Machine-learning estimates for possibly hypothetical materials:

ML-DFT-r2SCAN run on In3 Mo1 Ni12 [#123] finished: rms electron group velocity at EF = 2.25 ×10⁵ m/s
ML-DFT-r2SCAN run on Sc3RhAl2 [P-3m1] finished: rms electron group velocity at EF = 3.55 ×10⁵ m/s
ML-DFT-r2SCAN run on Bi1 S5 Sc6 Sn3 Te3 [#65] finished: rms electron group velocity at EF = 6.16 ×10⁵ m/s
ML-DFT-r2SCAN run on Ni5 Ru1 Sn6 [#71] finished: rms electron group velocity at EF = 5.14 ×10⁵ m/s
ML-DFT-r2SCAN run on Au1 Ca2 Ga1 Ge2 [#69] finished: rms electron group velocity at EF = 5.22 ×10⁵ m/s
ML-DFT-r2SCAN run on Sc4TiGaFe2 [R-3m] finished: rms electron group velocity at EF = 2.56 ×10⁵ m/s
ML-DFT-r2SCAN run on Ba2Pt4ScAg3 [P-4m2] finished: rms electron group velocity at EF = 5.15 ×10⁵ m/s
ML-DFT-r2SCAN run on Fe4Co4Ni3Ir18Rh3 [Pnma] finished: rms electron group velocity at EF = 2.31 ×10⁵ m/s
ML-DFT-r2SCAN run on Zr3Ta2Zn3 [Immm] finished: rms electron group velocity at EF = 3.39 ×10⁵ m/s
ML-DFT-r2SCAN run on MgZr5In6 [C2/m] finished: rms electron group velocity at EF = 3.96 ×10⁵ m/s
ML-DFT-r2SCAN run on Pd12 Se1 Sn3 [#123] finished: rms electron group velocity at EF = 3.39 ×10⁵ m/s
ML-DFT-r2SCAN run on Pd4 Pt3 Zr1 [#71] finished: rms electron group velocity at EF = 3.81 ×10⁵ m/s
ML-DFT-r2SCAN run on TiAlCu3C2 [Pc] finished: rms electron group velocity at EF = 5.19 ×10⁵ m/s
ML-DFT-r2SCAN run on Al4 Fe12 Mg3 Mn1 Ru4 [#62] finished: rms electron group velocity at EF = 2.29 ×10⁵ m/s
ML-DFT-r2SCAN run on Sc4InAu2Se [P-6m2] finished: rms electron group velocity at EF = 3.24 ×10⁵ m/s
ML-DFT-r2SCAN run on Sm5Nb2In4 [Cc] finished: rms electron group velocity at EF = 1.90 ×10⁵ m/s
ML-DFT-r2SCAN run on Hf1 Nb1 Ru2 [#225] finished: rms electron group velocity at EF = 4.00 ×10⁵ m/s
ML-DFT-r2SCAN run on Y11Ni4Zn9 [Cmmm] finished: rms electron group velocity at EF = 3.00 ×10⁵ m/s
ML-DFT-r2SCAN run on Ir2 Mg1 Pt2 Sc1 Si2 [#8] finished: rms electron group velocity at EF = 5.62 ×10⁵ m/s
ML-DFT-r2SCAN run on Mn1 Pt2 Rh1 [#139] finished: rms electron group velocity at EF = 2.97 ×10⁵ m/s
ML-DFT-r2SCAN run on Ag1 Pt1 Sc1 [#36] finished: rms electron group velocity at EF = 4.52 ×10⁵ m/s
ML-DFT-r2SCAN run on PdCr2Se4 [Fd-3m] finished: rms electron group velocity at EF = 3.57 ×10⁵ m/s
ML-DFT-r2SCAN run on Ni5 Sc6 W1 [#65] finished: rms electron group velocity at EF = 3.63 ×10⁵ m/s
ML-DFT-r2SCAN run on Mo8 Ti3 V1 [#71] finished: rms electron group velocity at EF = 5.43 ×10⁵ m/s
ML-DFT-r2SCAN run on Ba4 Mg1 O12 Pt3 [#115] finished: rms electron group velocity at EF = 1.01 ×10⁵ m/s
ML-DFT-r2SCAN run on Co1 In1 La4 [#15] finished: rms electron group velocity at EF = 2.38 ×10⁵ m/s
ML-DFT-r2SCAN run on In1 La1 Ti3 [#31] finished: rms electron group velocity at EF = 1.75 ×10⁵ m/s
ML-DFT-r2SCAN run on Ca16 La3 Sn8 Y1 [#201] finished: rms electron group velocity at EF = 2.18 ×10⁵ m/s
ML-DFT-r2SCAN run on Co8 Nb6 Pt15 Ru12 Ta4 [#164] finished: rms electron group velocity at EF = 2.64 ×10⁵ m/s
ML-DFT-r2SCAN run on Cu1 La2 Si3 [#25] finished: rms electron group velocity at EF = 4.37 ×10⁵ m/s
ML-DFT-r2SCAN run on Bi1 In4 Sn1 [#51] finished: rms electron group velocity at EF = 9.5 ×10⁵ m/s
ML-r2SCAN+rVV10 run on Ba6 Ga1 N2 [#12] finished: rms electron group velocity at EF = 2.72 ×10⁵ m/s